ML estimates for materials that may not exist (not calculations).

Calculations on GaSe (0001) (P6₃/mmc) covered by trigonal La₂O₃ (0001) with ML-r²SCAN+rVV10 with HSE06 band edges yield a VBM of La₂O₃ relative to GaSe of -0.77 eV.

With ML-HSE06, we obtain for Fr2KFeH6 in Fm-3m an estimated band-gap energy of 2.98 eV.

Calculations on the Ti₅Ge₃/Ge (110) contact with ML-r²SCAN yield an interfacial energy of 0.85 J/m^2.

With ML-r²SCAN+rVV10, we obtain for CuAu (101) deposited on ZrSiO₄ (100) (remark: this method failed a lab check) an ideal work of separation of 0.75 J/m^2.

Calculations on ThZrNi in Cmmm with ML-r²SCAN yield a bulk modulus K of 94 GPa.

Calculations on the Ba–Sc antisite pair in monoclinic Ba₂ScNbO₆ in C2/m (charge: 0) with ML-r²SCAN yield a total energy change on exchanging the positions of two nearby atoms of 5.07 eV.

With ML-PBEsol, we obtain for hexagonal Hf₄P₃Se in P6̄m2 an estimated band-gap energy of 0.00 eV.

Calculations on the (010) surface of Sr2Ni7P4 in Pmn21 with ML-RPBE yield a carbon adsorption energy calculated with the RPBE functional of 2.67 eV.

With an ML model of a dielectric-dependent hybrid + SOC, we obtain for the Na₀.₅K₀.₅NbO₃/NaTaO₃ heterojunction grown on BaTiO₃(001) (remark: this method failed a lab check) a CBM of NaTaO₃ relative to K₀.₅Na₀.₅NbO₃ of 0.87 eV.

Calculations on a (011̄2)-oriented surface of rhombohedral Y₂ZnO in R3̄m with ML-r²SCAN+rVV10 yield a surface energy σ of 1.13 J/m^2.

Calculations on Be migration by the interstitial mechanism in MgBe3Se4 in P-43m (charge: 1, path: the easiest) with ML-HSE06 on a learned potential's paths yield a barrier height for migration of 0.65 eV.

With ML-r²SCAN, we obtain for orthorhombic TaCo₄B₂ in Cmmm a plasma frequency of 4.76 eV.